At the ML-r2SCAN+rVV10 level, hexagonal ZrTe (11-20)/hexagonal YCu5 (10-10) (remark: this method failed a lab check) shows a W_sep of 2.10 J m-2.

According to ML-r2SCAN meta-GGA, hexagonal Al1 B6 Sc2 (P6/mmm, hexagonal) has a bulk modulus B_0 of 197 GPa.

At the ML-r2SCAN meta-GGA level, orthorhombic Al1 Ba3 F9 (Pnma, orthorhombic) shows an electron effective mass m* of 0.55 m_e.

At the ML-r2SCAN+rVV10 level, monoclinic Ac1 Ce1 Ge2 I1 N6 Ti1 (C2/c, monoclinic) shows an electron effective mass m* of 21.8 m_e.

According to ML-r2SCAN meta-GGA, tetragonal B2 Co5 Sc2 Si1(100) surface (P4/mbm, tetragonal) has an electron work function of 4.06 eV.

At the ML-r2SCAN meta-GGA level, trigonal Cu1 Pd1 Sr1 (P-3, trigonal) shows a room-temperature resistivity of 13.2 μΩ cm.

At the ML-r2SCAN meta-GGA level, cubic As1 Cr1 Se1(100) surface (P2_13, cubic) shows a *CO adsorption energy ΔE from r2SCAN of -0.93 eV.

According to ML-r2SCAN meta-GGA, tetragonal Nb1 Si1 (I4_1/amd, tetragonal) has a shear modulus μ of 110 GPa.

At the ML-r2SCAN+rVV10 level, a pair of Mg_Ba and Ba_Mg antisite defects in triclinic Ba1 Mg1 Se2 (P1, triclinic) (charge: 0) shows a swap energy ΔE_swap for two nearby atoms of 1.64 eV.

According to ML-r2SCAN+rVV10, (HfO2)0.52(MgO)0.41(SiO2)0.07 glass (remark: a learned potential made the glass) has a mass density (ρ) of 7.00 g/cc.

At the ML-r2SCAN, quasi-harmonic to first order level, orthorhombic Ag1 Mo1 Nb1 S4 (Cmcm, orthorhombic) shows a direction-averaged linear expansion coefficient α_L(300 K) computed with the r2SCAN functional of 9.2 ppm/K.

According to ML-r2SCAN meta-GGA, tetragonal Al2 Ga1 Ni1(212) surface (P4_2/mnm, tetragonal) has an E_surf of 1.28 J m-2.